Source of all values: a machine-learned model estimating the named method's output, not calculations or measurements. Some random noise has been added.

For a pair of adjacent defects in SiGe, ordered as zinc blende (the real alloy is random) comprising substitutional Sc on the Ge site and the O interstitial, the estimated HSE06 neutral-state binding energy is 1.45 eV.
For a complex of one vacancy and two Be and two S on adjoining lattice sites in silicon (remark: all defects neutral), the estimated HSE06 total binding energy is 8.7 eV.
We report the estimated HSE06 binding energy (cost of moving the two defects far apart, all species neutral) for Mo on the Si sublattice paired with an interstitial Ru atom at nearest-neighbour distance in silicon as 1.9 eV.
In estimated HSE06, the association energy (energy released on pairing, with all species neutral) associated with In substituting for Ge immediately neighbouring the Pd_Si substitutional defect in SiGe, ordered as zinc blende (the real alloy is random) is 0.6 eV.
For the binding energy (energy released when two neutral defects form a neutral pair) for the nearest-neighbour pair of Mg occupying one Ge site and substitutional Zn on the Si site in SiGe, the estimated HSE06 value is about 1.57 eV.
Note that the estimated HSE06 incremental interstitial binding energy for the Li interstitial added to the vacancy-dopant cluster Bi2V in Ge (Fd-3m) (remark: all defects neutral) is 1.0 eV.
The predicted pair dissociation energy (energy needed to split the neutral pair into isolated neutral defects) for the nearest-neighbour configuration of a single Br atom replacing Si and an interstitial O atom in SiGe, using estimated HSE06, is about 0.7 eV.
Note that the estimated HSE06 interstitial trapping energy (energy before capture minus energy after, neutral charge states throughout) for an interstitial Zn atom attached to a monovacancy with four S substituted in its first shell in germanium is about 2.0 eV.
The estimated HSE06 functional places the neutral complex binding energy for substitutional F on the Si site and the Au-on-Si substitution on neighbouring sites in silicon at 2.11 eV.
In the estimated HSE06 description of Ba at a site normally held by Ge immediately neighbouring the Ti interstitial in germanium, the binding energy (drop in energy from two distant neutral defects to one neutral pair) is 2.15 eV.
For substitutional Ni as a nearest neighbour of interstitial Pd in Ge (Fd-3m), we find the estimated HSE06 pairing energy (isolated neutral defects minus neutral pair, positive if bound) to be 0.92 eV.
